Output of a DFT surrogate for possibly hypothetical materials

* crystalline Zr3NbN4 on amorphous ZrO2 with 4.5 O/nm² between them: ML-r2SCAN meta-GGA (remark: a learned potential made the glass; this method failed a lab check) effective work function (EWF) 4.11 eV
* Tl3Fr3Se2S4 [C2/m], (001) face: ML-r2SCAN meta-GGA IP 4.16 eV
* O solute in Al at 450 K: ML-r2SCAN meta-GGA ΔG_seg (bulk → GB) -0.35 eV
* Al0.9Mg0.1O1.45/monolayer WS2 interface: ML-r²SCAN with hybrid band edges (remark: a learned potential made the glass; this method failed a lab check) conduction-band offset ΔE_c (insulator relative to the semiconductor) 1.97 eV